# A fitted model's guesses for materials that may not exist (not first-principles results)

According to ML-r2SCAN, La2Cu4GaAs3 (Fmm2) has an electrical resistivity times electron MFP of 36 ×10⁻¹⁶ Ω m². At the ML-r2SCAN level, Ge₅TeSe₄ (Pm, No. 6) shows a C66 of 36 GPa. According to ML-r2SCAN, Y3Al12Ni2Sn6Pd (R-3m) has a C44 of 45 GPa. According to ML-r2SCAN, Ca₇ScBe₇SbS₁₇ (P3m1, No. 156) has a maximum e31,f of a clamped film of 0.35 C/m². According to ML-r2SCAN, Li5Fe12B20Ru8 (Pmmm) has a minimum plasma energy ħω_p of 1.0 eV. At the ML-r²SCAN and HSE06 level, Nd₃MnAlS₇ (P6₃, No. 173) shows an electronic contribution to the polarizability of 40 Å³ per formula unit. According to ML-r2SCAN, BaCaIn₂Ru₂ (I4₁/amd, No. 141) has a σ_abs/V for a small spherical nanoparticle in water at λ = 400–700 nm of 21 μm²/μm³. According to ML-r2SCAN, Hf₄Ni₂RuGa (R3̄m, No. 166) has a bulk resistivity times mean free path along the axis where the product is largest of 19 ×10⁻¹⁶ Ω m². According to ML-r²SCAN+rVV10, Pm (0001) (P6₃/mmc) grown on BaO (100) (Fm3̄m) has an interface dipole of 2.7 eV. At the ML-r2SCAN level, Sr₂YZn₃₃Rh₃ (C2/m, No. 12) shows a position of the lowest plasmon resonance of 12 eV. At the ML-r²SCAN+rVV10 level, Mg₃Ag₈Rh₃Se₁₄ (P3̄m1, No. 164) shows a TD of 207 K. According to ML-r2SCAN, Ca5NiAgPtRh (Cmce) has a maximum plasma frequency of 3.3 eV. According to ML-r²SCAN shifted to the HSE06 gap, BaAcGa4S10 (P21/m) has an E_onset (direct absorption, α = 1/μm) of 2.4 eV. At the ML-r2SCAN level, Ra8Ca3ZnTe4O24 (Imm2) (at 300 K) shows a 100 × τ_4ph⁻¹/τ_total⁻¹ for heat-carrying modes of 19. At the ML-r2SCAN level, CsSiF₅ (Imm2, No. 44) shows a first-order pressure coefficient of the electronic gap of 171 meV/GPa. At the ML-r2SCAN level, TaTi₃Mn₂Ni₃₆Mo₆ (P4/mmm, No. 123) shows an interband contribution to ε2 at 0.75 eV of 56. According to ML-r2SCAN, Ti₃Nb₂MoB₄ (Amm2, No. 38) has a solar absorptance at zero transmittance of 44 %. According to ML-r2SCAN, Rh3Al (Pmmn) has a phonon free energy at 100 K of 33 meV atom⁻¹. At the ML-r²SCAN+rVV10 level, Sr₆As₂N (P2₁/c, No. 14) shows a phonon free energy at 298 K of -46 meV atom⁻¹. According to ML-HSE06, Ta12InGa3N24 (Pna21) has a sub-bandgap reflectance of 0.24. At the ML-r2SCAN level, MgHf₆Sb₂ (P6̄2m, No. 189) shows a solar absorptance at zero transmittance of 46 %. At the ML-HSE06 level, a substitutional N impurity at the As site in AgIn₃As₂S₂ (P4̄m2, No. 115) (remark: further charges may be stable) shows an acceptor level (−1/0) below Ec of 0.0 eV. According to ML-r2SCAN, LiCa₁₄Ga₃IrAu₆ (I4mm, No. 107) has a SOC-corrected formation energy of -0.6 eV atom⁻¹. According to ML-r2SCAN, Rb2AgYF6 (I4/m) has a c-axis hole effective mass of 4 mₑ. At the ML-r2SCAN level, Ti₃VSc₂ (P3̄m1, No. 164) shows an rms Fermi velocity ⟨v_F²⟩^(1/2) of 1.9 ×10⁵ m/s. According to ML-r2SCAN, K₄Ca₄SeO₈ (R3̄m, No. 166) has a mass density of 3.3 g cm⁻³. According to ML-r2SCAN, Fr₂MnS₂ (Ibam, No. 72) has an energy change from FM to the most stable non-FM ordering of -173 meV per magnetic atom. According to ML-r2SCAN, the (100) surface of KInW2O8 (Pmm2) (from the bulk band edges) has an E_vac − E_CBM of 2.9 eV. At the ML-r2SCAN level, amorphous Fe₀.₅₇Co₀.₁₇B₀.₂₆ alloy (remark: a learned potential made the glass) shows an average bond length d_avg of 2.43 Å. According to ML-r2SCAN, Y₄Co₂O (I4/mmm, No. 139) has a C11 of 148 GPa. At the ML-r²SCAN+rVV10 level, SrTa₂O₆ (001) (Pnma) grown on TiO₂ (101) (I4₁/amd) shows an interface dipole of -0.9 eV. According to ML-r2SCAN, Sc₂MnCa (P4/mmm, No. 123) has an interband contribution to ε2 at 3 eV of 6.6.